Estimates, from a fitted model

# ML-estimated stiffness coefficient C44 [GPa]; ML-estimated room-temperature thermal conductivity [W/(m K)]; ML-estimated point of fusion [K]
N₂Cu: 29.9 6.8 738
Al0.08Pb0.92 (Fm-3m): 12.7 13.4 516
Mn₃Pd: 80 16.2 1522
AuSi: 41.2 34.0 958
Mo₅GeB₂: 163 22.0 2367
KSmTaCrO₆: 82 2.52 2259
SrMg₀.₂₅Ta₀.₇₅O₃: 81 2.29 2172
Mn₀.₉₇Co₀.₀₃: 107 5.4 1463
GeC: 178 536 2030
YSr2O2N: 69 2.24 2023
Ba3TaBi3Ge2O14: 38.3 0.89 1452
Mg₀.₂Cd₀.₈: 15.3 66 616
Ru₀.₉₅Rh₀.₀₅: 188 85 2420
Zr(TeO4)2: 100 5.6 1508
Sr₂TaTiAlO₈: 64 1.68 1962
Sr4Sb2O: 26.9 1.15 1687